{"formula": "orthorhombic TaAgS3", "sg": "Pnma, No. 62", "case": "lithium replacing silver", "xc": "an ML model of the study of a defect (r2SCAN, against HSE06's band edges, with one trapped carrier's self-interaction removed)", "remark": "further charges may be stable", "defect formation energy E_f (EF at midgap, most favorable chemical potentials) [eV]": 0.29}
{"formula": "interface between Pd(111) and polar orthorhombic hafnia-structured HfO2(100)", "xc": "ML-r2SCAN+rVV10 with HSE06 band edges", "ΦBn [eV]": 2.50}